Calculated results with some random noise added

4H-silicon carbide in P63mc, hexagonal, (V_C + Mg_Si) complex by approximate hybrid DFT (HSE06) (remark: at or just beyond a band edge in HSE06) => transition level above valence band (+2/+1) 0.03 eV
2H-molybdenum disulfide in P63/mmc, hexagonal, Re_Mo defect by approximate hybrid DFT (HSE06) (remark: the donor level of Re_Mo is probably too deep) => transition level above valence band (+1/0) 1.2 eV
diamond cubic Si in Fd-3m, As on Si's site next to P on Si's site by approximate hybrid DFT (HSE06) => transition level above valence band (+1/0) 1.26 eV
gallium nitride (GaN), (H_i + Al_Ga) complex by approximate hybrid DFT (HSE06) => transition level above valence band (+1/-1) 2.87 eV
sinoite (disilicon dinitride oxide), (V_O + N_O) complex by approximate hybrid DFT (HSE06) => transition level above valence band (0/-1) 1.67 eV
cuprous oxide (Cu2O) in Pn-3m, cubic, (V_O + Mg_Cu) complex by approximate hybrid DFT (HSE06) (remark: Mg_Cu–v_O(0) has rearranged away from the named sites) => transition level above valence band (0/-1) 1.93 eV
aluminum nitride (AlN), (Li_Al + Li_Al) complex by approximate hybrid DFT (HSE06) (remark: Li_Al–Li_Al(-4) may not be converged; Li_Al–Li_Al can rearrange into a lower defect) => transition level above valence band (-3/-4) 3.05 eV
α-quartz silica, (Na_i + B_Si) complex by approximate hybrid DFT (HSE06) => transition level above valence band (+1/0) 0.97 eV